Machine-learning estimates, not calculations

Compound & Symmetry & Case & Functional & Result \\
\hline
2H-AlN & - & Ca on Al's site next to interstitial Cl & ML-predicted HSE06 & association energy for Ca_Al(-1) + Cl_i(-1) → Ca_Al–Cl_i(-2) 0.15 eV \\
wurtzite GaN & - & Hf on the Ga sublattice paired with a single Mo atom replacing Ga at nearest-neighbour distance & ML-predicted HSE06 & binding energy when E_F lies at the conduction band's bottom 0.34 eV \\
beta-Ga2O3 & - & Ga vacancy and the P_O substitutional defect side by side & surrogate HSE06 & energy lowering upon pairing, P_O(+4) + v_Ga(+1) → P_O–v_Ga(+5) 8.3 eV \\
InGaZnO4 & P2/m & Hf_In-W_Zn pair, an ordered alloy & ML-HSE06 & binding energy (positive if they attract) (Fermi level at the conduction band's bottom) -0.2 eV \\
hexagonal BN & - & single Co interstitial in the first coordination shell of one Mg atom in place of a host B atom & estimated HSE06 & reaction energy gain for Mg_B(0) + Co_i(+2) → Mg_B–Co_i(+2) 1.84 eV \\
monoclinic HfO2 & - & 1NN complex of one Se atom in place of a host O atom with the Sc_Hf substitutional defect & ML-HSE06 & binding energy (positive if they attract) (Sc_Hf(-1) + Se_O(+4) → Sc_Hf–Se_O(+3)) 1.65 eV \\
alpha-quartz SiO2 & P3221 & N_O-Be_i pair & estimated HSE06 & binding energy (positive if they attract) (N_O(-1) + Be_i(+2) → N_O–Be_i(+1)) 4.05 eV \\
diamond-cubic Ge & Fd-3m & complex of a Si_Ge substitution and a Sn_Ge substitution & ML-estimated HSE06 & energy released by the reaction Si_Ge(0) + Sn_Ge(0) → Si_Ge–Sn_Ge(0) 0.01 eV \\
HfZrO4 & Pc & complex of In at a Zr site and an In atom occupying a Zr site, an ordered alloy & estimated HSE06 & binding energy (positive if they attract) (Fermi level at mid-gap) -0.11 eV \\
cubic Sc2O3 & - & Se on O's site next to interstitial H & ML-predicted HSE06 & binding energy of the +1 complex 0.34 eV \\
monoclinic ZrO2 & - & La_Zr-Cu_i pair & ML-predicted HSE06 & neutral-state association energy 4.4 eV \\
zinc-blende AlAs & F-43m & Lu on Al's site next to interstitial vanadium (V, which isn't a vacancy) & ML-predicted HSE06 & binding energy (positive if they attract) (Lu_Al(0) + vanadium_i(+2) → Lu_Al–vanadium_i(+2)) 0.24 eV \\
rutile SnO2 & P42/mnm & interstitial nitrogen beside antimony in place of one tin atom & estimated HSE06 & energy lowering upon pairing, Sb_Sn(+1) + N_i(+3) → Sb_Sn–N_i(+4) -0.87 eV \\
hexagonal La2O3 & P-3m1 & Ni on La's site next to interstitial vanadium (V, which isn't a vacancy) & ML-DFT-HSE06 & pair binding energy for (Ni$_{La}$–vanadium$_{i}$)[3-] from Ni$_{La}$[3-] + vanadium$_{i}$[0] (> 0 is attractive) 1.39 eV \\
α-Al2O3 & R-3c & Be_Al-Lu_Al complex & ML-HSE06 & binding energy at E_F = the conduction band's bottom 0.23 eV \\
3C-GaP & - & single Zn atom replacing Ga paired with Cu occupying one Ga site at nearest-neighbour distance & ML-estimated HSE06 & binding energy of the -2 complex -0.2 eV \\
wurtzite BeO & - & Li replacing a Be atom paired with a Mo atom occupying a Be site & ML-predicted HSE06 & binding energy for Li_Be(-1) + Mo_Be(-1) → Li_Be–Mo_Be(-2) -0.32 eV \\
zinc-blende ZnS & - & nearest-neighbor pair of a chromium atom at an interstitial site and silicon in place of one sulfur atom & ML-HSE06 & binding energy with the Fermi level at mid-gap 1.96 eV \\
C & Fd-3m & complex of S on the C sublattice and Co at an interstitial site at nearest-neighbour separation & estimated HSE06 & fixed-charge binding energy for S_C(0) + Co_i(+1) → S_C–Co_i(+1) 1.37 eV \\
2H-WSe2 & - & nearest-neighbor pair of a copper interstitial and niobium on the tungsten site & ML-estimated HSE06 & charge-neutral pair binding energy 1.78 eV \\
Si-I & - & Ag on the Si sublattice as a nearest neighbour of Se on the Si sublattice & estimated HSE06 & binding energy (positive if they attract) (Fermi level at the conduction band's bottom) 2.04 eV \\
zinc-blende GaAs & - & strontium atom occupying a gallium site beside antimony at a gallium site & surrogate HSE06 & binding energy evaluated at mid-gap 0.55 eV \\
wurtzite ZnO & P63mc & Li_Zn-Zn_i complex & surrogate HSE06 & binding energy of the +1 complex 2.31 eV \\
4H-SiC & P63mc & As_C-O_C complex & estimated HSE06 & neutral binding energy 1.06 eV \\